## ML GaSe contacted by TaC(100)
ML-r²SCAN+rVV10 results
unrelaxed work of separation: 0.6 J/m²

## AgBe2AlS4 (space group Pc), neutral Va(S), at the S-rich extreme
ML-DFT (r2SCAN) results
defect formation energy: 3.3 eV

## W(110)/ZnF2(100)
ML-r²SCAN+rVV10 with HSE06 band edges results
electron barrier: 1.6 eV

## NaSrYH6 (space group R3)
ML-DFT (r2SCAN) results
mean electron mass: 1.0 m_e

## K2AgAuH6 (space group I4/mmm)
ML-r²SCAN, quasi-harmonic to first order results
mean linear thermal expansion at 300 K by r2SCAN: 28 10⁻⁶/K

## amorphous Ge41Ti38Si21 oxide
ML-r²SCAN with HSE06's shift results
remark: a learned potential made the glass; this method failed a lab check
predicted Tauc gap: 4.7 eV

## KTe2O3 (space group Cc), F(O)
ML-hybrid DFT (HSE06) results
remark: further charges may be stable
transition level above valence band (0/-1): 1.9 eV

## Ag3Sn (space group Cmcm), migration of the silver interstitial, path: the easiest
ML-r²SCAN on a learned potential's paths results
migration barrier: 0.0 eV

## YZr2Ga15Ru3Rh3 (space group R3), (0001) facet
ML-DFT (r2SCAN) results
surface energy: 1.5 J/m2

## Li4LaTh2Al5Pt6 (space group I4/mmm), (114) surface
ML-DFT (r2SCAN) results
work function: 3.5 eV

## ordered Hg0.5Cd0.5Se0.5S0.5 (space group R3m), Hf(Hg), optimal growth conditions for forming the defect
ML-r²SCAN+rVV10 with HSE06 band edges results
remark: further charges may be stable
formation energy with Fermi level in mid gap: 1.2 eV

## amorphous Ti10P14As34Te42
ML-r²SCAN with HSE06's shift results
remark: a learned potential made the glass; this method failed a lab check
predicted Tauc gap: 0.7 eV

## barium arsenide (space group Pnma)
ML-r²SCAN and r²SCAN+rVV10 results
static permittivity: 21

## AlP/In0.6875Al0.125Ga0.1875As0.1875P0.8125 heterojunction on InP(001)
ML-HSE06 with spin–orbit coupling results
remark: this method failed a lab check
electron barrier from the first layer into the second: 0.2 eV

## ordered W0.5Mo0.5Se2 (space group Cmm2), N(Se)
ML-r²SCAN+rVV10 with HSE06 band edges results
remark: further charges may be stable
transition level above valence band (0/-1): 0.3 eV

## Zr2C (space group Pnma)
ML-r²SCAN, quasi-harmonic to first order results
mean linear thermal expansion at 300 K by r2SCAN: 6 10⁻⁶/K

## amorphous SiO2/HfO2 with an oxide layer of 50% La and 50% Mo
ML-DFT (r2SCAN) results
remark: a learned potential made the glass; this method failed a lab check; the HfO2 is largely crystalline
threshold shift: -0.44 V

## CaZrO3/CaHfO3 heterojunction on SrTiO3(001)
an ML model of a dielectric-dependent hybrid with spin–orbit coupling results
remark: this method failed a lab check
electron barrier from the first layer into the second: 0.6 eV

## MgMnSc2O6 (space group R3m)
ML-r²SCAN+U results
mean electron mass: 3 m_e

## amorphous La36Sb13Se25Te26
ML-DFT (r2SCAN) results
remark: a learned potential made the glass
static dielectric constant: 26

## MnSnO3 (space group C2/c)
ML-r²SCAN+U results
predicted band gap: 0.9 eV

## non-crystalline Ge11Sb15Se74
ML-r²SCAN+rVV10 results
remark: a learned potential made the glass
formation energy: -0.1 eV/atom

## Co8AgSn2 (space group C2/m)
ML-DFT (r2SCAN) results
predicted band gap: 0.0 eV

## C11H20N2O4 (space group P-1)
ML-r²SCAN+rVV10 results
bulk modulus: 14 GPa

## Ag3Bi3TiSe8 (space group R-3m)
ML-hybrid DFT (HSE06) results
electronic permittivity: 17

## non-crystalline 67.9Al2O3·15.6La2O3·16.5HfO2
ML-r²SCAN with HSE06's shift results
remark: a learned potential made the glass; this method failed a lab check
predicted Tauc gap: 6.1 eV

## lanthanum gallate (space group Pnma), lanthanum vacancy (Va(La)) diffusion, ion charge: 3, path: the easiest
ML-r²SCAN on a learned potential's paths results
migration barrier: 3.6 eV

## Y2Hf4Al3N3 (space group Amm2)
ML-DFT (r2SCAN) results
shear modulus: 96 GPa

## ML Sb2Te3 contacted by Pd(110)
ML-r²SCAN+rVV10 results
unrelaxed work of separation: 2.6 J/m²

## Fm-3m SnTe(111)/P63/mmc K3Sb(0001)
ML-r²SCAN+rVV10 results
remark: this method failed a lab check
work of separation: 0.7 J/m²

## ZnSnAsP (space group Cc), (0 1 0) facet, from the bulk band edges
ML-r²SCAN+rVV10 results
ionization energy: 5.1 eV

## LiTlSeO4 (space group P63)
ML-hybrid DFT (HSE06) results
predicted band gap: 5.4 eV